Approximate values: calculated results with some random noise added.

For the diffusion activation energy Q for Mg migration by the vacancy mechanism in Cu (Fm-3m, fcc, on Cu's site, paired with a vacancy of Cu), the approximate DFT-r2SCAN value is 1.70 eV.
For P-3m1 CaMg2Bi2(10-11) on Pnnm FeSe2(010), we find the approximate r²SCAN+rVV10 with HSE06 band edges band offset CBM(film) − CBM(substrate) to be about -0.59 eV.
Note that the approximate DFT-HSE06 E$_{bind}$ (neutral pair from neutral constituents, positive = bound) for N on S's site next to interstitial H in 2H-WS2 (P63/mmc) is 3.43 eV.
The approximate r²SCAN (VASP, relaxed, k points: 4) number for the ΔE$_{seg}$ (bulk reference) of C at void site 1 (no neighbors) in the film of an a-Ti$_{0.33}$Si$_{0.67}$/Si contact (sample 4) is about -0.02 eV.
Going by approximate DFT-r2SCAN, the E$_{bind}$ of the vacancy-impurity complex (attractive if > 0) for diffusion of iridium-site molybdenum via iridium vacancies in Ir should be -0.13 eV.
The entry for a defect pair of indium at the gallium position and silicon at the gallium position in β-Ga$_{2}$O$_{3}$ records the approximate DFT-HSE06 E$_{bind}$ (neutral pair from neutral constituents, positive = bound) as -0.01 eV.
The approximate DFT-r2SCAN prediction for the relative solute energy in bulk Si$_{0.5}$Ge$_{0.5}$ (solute in bulk Ge taken as zero) of the Si$_{0.5}$Ge$_{0.5}$/Ge(001) heterojunction with an interfacial Ge or Si atom replaced by B (1.55×10¹⁴ per cm²) (remark: the alloy is an ordered stand-in) is about 0.16 eV.
The approximate DFT-r2SCAN value of the acceptor ionization energy (0/-) for B on Mg's site next to Li on Mg's site in MgO (Fm-3m) is about 5.61 eV.
Next is the O-decorated Σ9(114) GB of W (interstitial position 1), where approximate r²SCAN (Ansatz, on a learned potential's structure, mesh ang: 24) puts the segregation energy per point defect at about -2.01 eV.
Turning to Te in Ta at 600 K, the approximate DFT-r2SCAN minimum segregation energy amounts to about -0.60 eV.
For a defect pair of aluminum at the hafnium position and tungsten at the hafnium position in HfO$_{4}$Zr (Pc, monoclinic, an ordered alloy), approximate DFT-HSE06 gives the E$_{bind}$ ((Al$_{\mathrm{Hf}}$–W$_{\mathrm{Hf}}$)$^{•}$ from Al$_{\mathrm{Hf}}$′ + W$_{\mathrm{Hf}}^{••}$, positive = bound) as 1.02 eV.
We consider substitutional Mn on the Al, Ga or In site at the In$_{0.5}$Al$_{0.5}$As/In$_{0.5}$Ga$_{0.5}$As(001) heterointerface (1.44×10¹⁴ per cm²), for which the approximate DFT-HSE06 segregation energy from bulk In$_{0.5}$Ga$_{0.5}$As is about 0.02 eV.
[approximate DFT-HSE06] The E$_{bind}$ (neutral pair from neutral constituents, positive = bound) for a defect pair of scandium at the aluminum position and titanium at the aluminum position in AlN is 0.0 eV.
Turning to a hexagonal TaB$_{2}$ (10$\bar{1}$1)/orthorhombic LaOS (201) stack (remark: this method failed a lab check: a barrier's change between two metals on one substrate), the approximate r²SCAN+rVV10 with HSE06 band edges electron injection barrier amounts to about 1.41 eV.
Within approximate r²SCAN (VASP, relaxed, force limit: 0.02, k points: 4, spin orbit: False), the ΔE$_{seg}$ (bulk reference) for Sn_Si at the a-Ti$_{0.50}$Si$_{0.50}$/Si contact (plane 3, site 1, 4 Si neighbours, sample 3) comes to about -0.11 eV.
